Predictions of a model fitted to DFT (not calculations).

Q: What does ML-r²SCAN with HSE06's shift give for (La$_{2}$O$_{3}$)$_{0.802}$(BaO)$_{0.198}$ glass (remark: a learned potential made the glass; this method failed a lab check)?
A: The estimated optical gap E$_{opt}$ from Tauc extrapolation is 4.72 eV.